ML estimates for materials that may not exist (not simulated directly)

film of PbSb on a-Al2O3 | ML-r2SCAN (remark: a learned potential made the glass) | unrelaxed work of separation 0.2 J/m²
film of W3Pt on a-ZrO2 | ML-r2SCAN (remark: a learned potential made the glass) | unrelaxed work of separation 3.0 J/m²
film of In3Ru on a-HfO2, interfacial oxygen 4.5 nm⁻² | ML-r2SCAN (remark: a learned potential made the glass) | unrelaxed work of separation 2.2 J/m²
film of V3Ru on a-Al2O3 | ML-r2SCAN (remark: a learned potential made the glass) | unrelaxed work of separation 2.7 J/m²